Estimates from a network trained on simulations for possibly hypothetical materials

Task: estimate the ML-r²SCAN result for Ge2 Mn1 N11 Ti4 U2 [No. 6].
Answer: free-carrier plasma energy without interband screening 1.5 eV

Task: estimate the ML-r²SCAN result for B1 Pd1 Rh4 [No. 191].
Answer: α_s (opaque sample) 24 %

Task: estimate the ML-r²SCAN result for Cu2 Ir5 Te1 [No. 55].
Answer: ratio of absorption cross-section to particle volume for a small sphere suspended in water at wavelengths of 700 to 1350 nm 2.8 μm²/μm³

Task: estimate the ML-r²SCAN result for Ca2 Cu4 Ge3 Pt1 [No. 115].
Answer: interband ε_2 at 0.5 eV 71

Task: estimate the ML-r²SCAN shifted to the HSE06 gap result for Rb2Ta4O11 [R-3c].
Answer: n_o(589 nm) 2.1

Task: estimate the ML-r²SCAN result for O1 Sr4 Ti8 V3 [No. 166].
Answer: predicted E_g (with SOC) 0.0 eV

Task: estimate the ML-r²SCAN+rVV10 shifted to the HSE06 gap result for Cs3Li4Cd2Ge6Br18F5 [P21/c].
Answer: direct absorption edge (α = 10 μm⁻¹) 3.8 eV

Q: What does ML-r²SCAN give for Ga2 Ir3 Lu1 [No. 74]?
A: The electrical resistivity times electron mean free path (ρ·λ) for transport along the best axis is 10 ×10⁻¹⁶ Ω m².

Task: estimate the ML-r²SCAN result for Cs2 F6 Na1 Np1 [No. 225].
Answer: predicted E_g (with SOC) 1.4 eV

Q: What does ML-r²SCAN give for HoIrSi3 [Cmmm]?
A: The transverse sound velocity is 2.9 km s⁻¹.

Q: What does ML-r²SCAN give for LaY2Ir9 [R-3m]?
A: The reflectance at a wavelength of 550 nm is 64 %.

Q: What does ML-r²SCAN and HSE06 give for Lu7YO12 [I212121]?
A: The absolute value of the hydrostatic piezoelectric charge coefficient is 0.0 pC/N.